Estimated by a model fitted to DFT

4H-SiC, Sc_Si-Pd_C complex / ML-HSE06 hybrid DFT / binding energy (positive if they attract) (Fermi level at mid-gap) 0.93 eV
alpha-Al2O3 (space group R-3c, no. 167), V_Al-Sn_Al complex / ML-predicted HSE06 hybrid DFT / binding energy (positive if they attract) (Sn_Al(+1) + v_Al(-1) → Sn_Al–v_Al(0)) 1.19 eV
wurtzite AlN, vanadium interstitial adjacent to substitutional chlorine on the nitrogen site / ML-estimated HSE06 hybrid DFT / binding energy (positive if they attract) (Cl_N(+1) + vanadium_i(0) → Cl_N–vanadium_i(+1)) 1.4 eV
bixbyite In2O3 (space group Ia-3), Cl on O's site next to P on In's site / ML-HSE06 hybrid DFT / binding energy (positive if they attract) (Cl_O(+1) + P_In(+2) → Cl_O–P_In(+3)) -0.42 eV
ZrO2 (space group P2_1/c, no. 14), diffusion of zirconium-site manganese via zirconium vacancies, monoclinic, q = -3 / estimated HSE06 hybrid DFT / migration barrier 2.78 eV
zinc-blende ZnS, H_i-Ge_Zn complex / ML-HSE06 hybrid DFT / binding energy (positive if they attract) (Ge_Zn(0) + H_i(-1) → Ge_Zn–H_i(-1)) 0.54 eV
HfO2 (space group Pca2_1, no. 29), N_O-As_Hf complex / ML-predicted HSE06 hybrid DFT / binding energy (positive if they attract) (As_Hf(-1) + N_O(-1) → As_Hf–N_O(-2)) 0.2 eV
α-quartz SiO2 (space group P3221), Ge on Si's site next to Li on Si's site / ML-HSE06 hybrid DFT / binding energy (positive if they attract) (Ge_Si(0) + Li_Si(0) → Ge_Si–Li_Si(0)) 0.57 eV
β-Si3N4 (space group P63/m), Mg on Si's site next to Sc on Si's site / surrogate HSE06 hybrid DFT (remark: shallow levels aren't counted) / transition level above valence band (-1/-2) 1.36 eV
rutile TiO2 (space group P42/mnm), As on Ti's site next to Si on Ti's site / surrogate HSE06 hybrid DFT / binding energy (positive if they attract) (As_Ti(+1) + Si_Ti(+1) → As_Ti–Si_Ti(+2)) 0.12 eV
B4 ZnO, Mn_i-P_Zn complex / ML-estimated HSE06 hybrid DFT (remark: shallow levels aren't counted) / transition level above valence band (+5/+3) 0.65 eV
diamond cubic Si (space group Fd-3m), Pd on Si's site next to interstitial F / surrogate HSE06 hybrid DFT / binding energy (positive if they attract) (Pd_Si(0) + F_i(-1) → Pd_Si–F_i(-1)) 0.94 eV